{"formula": "I4/mmm OsAl2(110) on C2/c BiVO4(110)", "xc": "ML-r²SCAN+rVV10 with HSE06 band edges", "valence band discontinuity ΔEv (positive if higher in OsAl2) [eV]": 2.57}
{"formula": "Rb2O(100)/TiO2(112) [I41/amd] heterostructure, lattice match 2", "xc": "ML-r²SCAN+rVV10 with HSE06 band edges", "valence band discontinuity ΔEv (positive if higher in Rb2O) [eV]": 2.74}
{"formula": "Pnna GeAsSe(001) on I41/a BaWO4(001)", "xc": "ML-r²SCAN+rVV10 with HSE06 band edges", "valence band discontinuity ΔEv (positive if higher in GeAsSe) [eV]": 1.87}
{"formula": "F-43m BeTe(110) on Ima2 Ca2Al2O5(010)", "xc": "ML-r²SCAN+rVV10 with HSE06 band edges", "valence band discontinuity ΔEv (positive if higher in BeTe) [eV]": 2.97}
{"formula": "I4/mmm Sr2TiO4(001) on P63mc CuI(10-10)", "xc": "ML-r²SCAN+rVV10 with HSE06 band edges", "valence band discontinuity ΔEv (positive if higher in Sr2TiO4) [eV]": -1.44}
{"formula": "R-3c Ba3W2O9(11-23) on P63/mmc WSe2(0001)", "xc": "ML-r²SCAN+rVV10 with HSE06 band edges", "valence band discontinuity ΔEv (positive if higher in Ba3W2O9) [eV]": -2.30}
{"formula": "LaCuOS(101)/CdTe(100) heterostructure, lattice match 2", "xc": "ML-r²SCAN+rVV10 with HSE06 band edges", "valence band discontinuity ΔEv (positive if higher in LaCuOS) [eV]": -0.04}
{"formula": "RbAu(110)/cubic CdSe(110) heterostructure, lattice match 2", "xc": "ML-r²SCAN+rVV10 with HSE06 band edges", "valence band discontinuity ΔEv (positive if higher in RbAu) [eV]": 1.03}
{"formula": "Si(100)/LaOF(001) heterostructure", "xc": "ML-r²SCAN+rVV10 with HSE06 band edges", "valence band discontinuity ΔEv (positive if higher in Si) [eV]": 3.33}
{"formula": "KCl(110)/cubic ZnS(110) heterostructure", "xc": "ML-r²SCAN+rVV10 with HSE06 band edges", "valence band discontinuity ΔEv (positive if higher in KCl) [eV]": -2.10}
{"formula": "P-3m1 Mg3Sb2(0001) on I41/amd BaCu2O2(001)", "xc": "ML-r²SCAN+rVV10 with HSE06 band edges", "valence band discontinuity ΔEv (positive if higher in Mg3Sb2) [eV]": 1.92}
{"formula": "Ge2Sb2Te5(0001)/ZnSnSb2(100) heterostructure", "xc": "ML-r²SCAN+rVV10 with HSE06 band edges", "valence band discontinuity ΔEv (positive if higher in Ge2Sb2Te5) [eV]": -0.21}
{"formula": "cubic ZnS(110)/Hf2N2S(0001) heterostructure", "xc": "ML-r²SCAN+rVV10 with HSE06 band edges", "valence band discontinuity ΔEv (positive if higher in ZnS) [eV]": -0.49}
{"formula": "Cmcm BaPdS2(110) on Pnma BaBr2(101)", "xc": "ML-r²SCAN+rVV10 with HSE06 band edges", "valence band discontinuity ΔEv (positive if higher in BaPdS2) [eV]": 2.15}
{"formula": "LiTa3O8(010)/ZnSe(110) heterostructure", "xc": "ML-r²SCAN+rVV10 with HSE06 band edges", "valence band discontinuity ΔEv (positive if higher in LiTa3O8) [eV]": -2.98}
{"formula": "NaBr(100)/BaSiO3(001) heterostructure", "xc": "ML-r²SCAN+rVV10 with HSE06 band edges", "valence band discontinuity ΔEv (positive if higher in NaBr) [eV]": 0.54}